These calculated values have been blurred a little, so none is exact

α-aluminum(III) oxide, complex formed by a vacant Al site and a vacant O site by approximate HSE06 (remark: v_Al can rearrange into a lower defect) -> pair binding energy (positive means attraction) for (Va_Al–Va_O)^1- formed from Va_Al^3- + Va_O^2+ 3.03 eV
fluorite-type calcium difluoride, diffusion of interstitial Cr, charge state +3, unpaired electrons: 3 by approximate r²SCAN -> migration barrier in all three dimensions 1.32 eV